Estimated by a model fitted to DFT

polar orthorhombic HfO2, K on Hf's site next to a vacancy of Hf by ML-estimated HSE06 => energy lowering upon pairing, K_Hf(-3) + v_Hf(-4) → K_Hf–v_Hf(-7) -0.9 eV